We used a machine-learned model to estimate what the named method would give for every value below; these are not calculations or measurements. Some random noise has been added.

The ML-r²SCAN data give the segregation energy (minimum dopant energy over interface sites minus its energy within the semiconductor) for a single Cu interstitial in the interfacial region of a-ErLaO3/Si(001) (remark: an idealized interface; a learned potential made the glass) as -0.7 eV.
ML-r²SCAN puts the bulk-to-interface transfer energy (dopant energy at the best interface site minus that in the semiconductor) for the Se-on-Si substitution at the SiGe(110) face beneath a layer of PdCu3 (remark: an idealized interface) at -1.78 eV.
The interface segregation energy obtained with ML-r²SCAN for Mo at an interstitial site at the interface that Ge(111) forms with Nb (bcc) (remark: an idealized interface) is -4.08 eV.
With exchange and correlation described by ML-r²SCAN, the segregation energy (energy change on moving the dopant from inside the semiconductor to its most stable interface site) for one C atom in place of a host Ge atom at the interface that Ge(001) forms with LaSi2 (ThSi2 type) (remark: an idealized interface) is -1.5 eV.
For reference, the ML-r²SCAN segregation energy (final minus initial energy as the dopant leaves the semiconductor interior for the best interface site) for F at an interstitial site at the interface of Er on SiGe(001) (remark: an idealized interface) is -4.24 eV.
Within ML-r²SCAN, the segregation energy (energy change on moving the dopant from inside the semiconductor to its most stable interface site) for a single N interstitial in the interfacial region of EuSi2/SiGe(001) (remark: an idealized interface) comes to -3.0 eV.
For reference, the ML-r²SCAN interface segregation energy for a single Co interstitial at the plane of contact between Zr2Si (relaxed from COD 2310931) and Si(111) (remark: an idealized interface) is about -2.12 eV.
The table lists the ML-r²SCAN interface segregation energy for one Nb atom in an interstitial position at the boundary between Si(111) and a film of ScSi (remark: an idealized interface) as about -1.8 eV.
With the ML-r²SCAN functional, the segregation energy per atom (most stable interface position minus a position inside the semiconductor) for the C interstitial at the boundary between Si(001) and a film of a-Hf0.5Zr0.5O1.45N0.36 (remark: an idealized interface; a learned potential made the glass) works out to -1.7 eV.
Modelling the Zn_i defect at the interface between VSi2 and Si(110) (remark: an idealized interface) with ML-r²SCAN, one finds that the bulk-to-interface transfer energy (dopant energy at the best interface site minus that in the semiconductor) is -1.9 eV.
The table lists the ML-r²SCAN segregation energy (negative when the best interface site is more stable than a site inside the semiconductor) for In on a host lattice site where Os (hcp) meets Si(111) (remark: an idealized interface) as about -1.2 eV.
Note on Ga at a site normally held by Si in the interfacial region of Ru/Si(111) (remark: an idealized interface): interfacial dopant segregation energy with ML-r²SCAN is about -0.93 eV.
ML-r²SCAN | Mg on Si(110) with one B atom in an interstitial position at the interface (remark: an idealized interface) | segregation energy (energy change on moving the dopant from inside the semiconductor to its most stable interface site) | -3.15 eV
Turning to the Sn/Si(001) heterointerface hosting the Zr interstitial (remark: an idealized interface), the ML-r²SCAN segregation energy (negative when the best interface site is more stable than a site inside the semiconductor) amounts to -2.07 eV.
Note on N on the Si sublattice at the plane of contact between Li and Si(001) (remark: an idealized interface): minimum segregation energy (interface minus semiconductor interior, at the most favourable site) with ML-r²SCAN is about -3.04 eV.
In the case of Bi on the Si sublattice in the interfacial region of GdSi/Si(110) (remark: an idealized interface), the segregation energy (negative when the best interface site is more stable than a site inside the semiconductor) from ML-r²SCAN is -2.12 eV.
